compound  symmetry  method  remark  result
a-Si38S33Te29  -  ML-r2SCAN+rVV10  a learned potential made the glass  formation energy -0.3 eV/atom
SnAu2SrSe4  C2221  ML-DFT (r2SCAN)  -  mean electron effective mass 0.4 m_e